To the reader: each result here is what a machine-learned model estimates the named functional would give, not a calculation or measurement. Some random noise has been added.

The ML-estimated DFT (r2SCAN) functional places the segregation energy (best interface site versus semiconductor bulk, negative values favour pile-up) for interstitial H at an interface site in the Yb (fcc)/Ge(110) stack (remark: an idealized interface) at about -1.3 eV.
Our ML-estimated DFT (r2SCAN) estimate of the segregation energy (energy change on moving the dopant from inside the semiconductor to its most stable interface site) for Ni at an interstitial site at the interface that Si(110) forms with VPt2 (relaxed from COD 1538092) (remark: an idealized interface) is -1.01 eV.
Note on the TiSi (FeB type)/Ge(110) heterointerface hosting an interstitial O atom (remark: an idealized interface): segregation energy with ML-estimated DFT (r2SCAN) is -1.8 eV.
The dopant segregation energy (best interface site relative to the semiconductor interior, negative if the interface is preferred) that ML-estimated DFT (r2SCAN) assigns to the Ti interstitial at the a-La0.9Ga0.1O1.5/SiGe(001) interface (remark: an idealized interface; a learned potential made the glass) is -4.68 eV.
Turning to Al on a host lattice site at the buried interface of TiSi-covered Ge(110) (remark: an idealized interface), the ML-estimated DFT (r2SCAN) dopant segregation energy (best interface site relative to the semiconductor interior, negative if the interface is preferred) amounts to -0.64 eV.
ML-estimated DFT (r2SCAN) puts the interfacial segregation energy (energy at the preferred interface site, taking the semiconductor interior as zero) for a single Nb interstitial at an interface site in the LaRh3/Si(111) stack (remark: an idealized interface) at about -2.39 eV.
The ML-estimated DFT (r2SCAN) data give the segregation energy for the N_i defect at the Ge(111) face beneath a layer of TaSi2 (remark: an idealized interface) as about -3.0 eV.
[ML-estimated DFT (r2SCAN)] The interface segregation energy (referenced to the dopant inside the semiconductor, negative if the best interface site attracts it) for Fe at an interstitial site at the Au (fcc)/Si(111) interface (remark: an idealized interface) is about -1.3 eV.
Property: segregation energy (energy change on moving the dopant from inside the semiconductor to its most stable interface site); system: the PdGe/Ge(111) heterointerface hosting a single As atom replacing Ge (remark: an idealized interface); ML-estimated DFT (r2SCAN) value: -1.19 eV.
For the Zr5Ge3 (Mn5Si3 type)/Si(111) heterointerface hosting one Sc atom in an interstitial position (remark: an idealized interface), the ML-estimated DFT (r2SCAN) interface segregation energy (referenced to the dopant inside the semiconductor, negative if the best interface site attracts it) is -2.7 eV.
The ML-estimated DFT (r2SCAN) prediction for the dopant segregation energy (positive if the dopant prefers the semiconductor interior to every interface site) of B occupying one Si site at the Fe3Si (D03)/Si(111) interface (remark: an idealized interface) is -0.15 eV.
ML-estimated DFT (r2SCAN) | Mg at a site normally held by Si placed at the Pt2Si-on-Si(111) interface (remark: an idealized interface) | segregation energy (best interface site versus semiconductor bulk, negative values favour pile-up) | about -1.8 eV
As for Ge occupying one Si site at the Si(001) face beneath a layer of Lu (remark: an idealized interface), the interfacial segregation energy with ML-estimated DFT (r2SCAN) comes out at -0.3 eV.
Note that the ML-estimated DFT (r2SCAN) dopant segregation energy for one Ni atom in an interstitial position in the interfacial region of RhGe/Si(001) (remark: an idealized interface) is about -1.0 eV.
The ML-estimated DFT (r2SCAN) energy of segregation (dopant at the optimal interface site minus dopant in the semiconductor) for a single Na interstitial at the boundary between Si(001) and a film of a-Ta0.6Si0.4O2.3 (remark: an idealized interface; a learned potential made the glass) is -2.6 eV.
If ML-estimated DFT (r2SCAN) is used for interstitial Sc placed at the Pd2Ge (Fe2P type)-on-Si(111) interface (remark: an idealized interface), the resulting segregation energy (energy change on moving the dopant from inside the semiconductor to its most stable interface site) is about -2.1 eV.
Entry for one vanadium atom in an interstitial position at the plane of contact between MoAl5 and Si(111) (remark: an idealized interface): ML-estimated DFT (r2SCAN) interface segregation energy = -2.3 eV.
